These calculated values have been blurred a little, so none is exact

With approximate HSE06, we obtain for a single B atom replacing Al and the O-on-N substitution side by side in wurtzite AlN a fixed-charge binding energy for B_Al(0) + O_N(+1) → B_Al–O_N(+1) of 1.22 eV. Calculations on a complex of S replacing a N atom and the Ga vacancy in wurtzite GaN (P63mc) with approximate HSE06 (remark: S_N–v_Ga can rearrange into a lower defect) yield a binding energy (positive if they attract) (S_N(+1) + v_Ga(-2) → S_N–v_Ga(-1)) of 2.97 eV. Calculations on the nearest-neighbour configuration of the V_Ga defect and the Sn-on-Ga substitution in InGaZnO4 (P2/m) (an ordered alloy) with approximate HSE06 (remark: the host may rearrange around Sn_Ga–v_Ga(+1); the host may rearrange around v_Ga(0); v_Ga can rearrange into a lower defect) yield an equilibrium binding energy at the valence band's top of 0.38 eV. With approximate HSE06, we obtain for the O monovacancy immediately neighbouring the Ag-on-Zn substitution in wurtzite ZnO an energy lowering upon pairing, Ag_Zn(-1) + v_O(+2) → Ag_Zn–v_O(+1) of 1.66 eV.